Calculated results with some random noise added

approximate HSE06 gives Ba substituting for Hf next to a Cu atom at an interstitial site in monoclinic HfO2 in P21/c (remark: Ba_Hf–Cu_i(+3) may not be converged; the host may rearrange around Ba_Hf–Cu_i(+3)) a +3/+2 thermodynamic level (from VBM) of -0.09 eV.